Machine-learning estimates, not calculations

When interstitial cobalt next to arsenic replacing carbon (Co<sub>i</sub>–As<sub>C</sub>) in 4H-silicon carbide is calculated with ML-estimated HSE06 (remark: shallow levels aren't counted), the transition level above valence band (+2/+1) is 1.98 eV.
We ran surrogate HSE06 on zirconium replacing hafnium next to nickel replacing hafnium (ZrHf–NiHf) in monoclinic hafnium oxide (remark: shallow levels aren't counted) and found that its transition level below conduction band (0/-1) is 4.15 eV.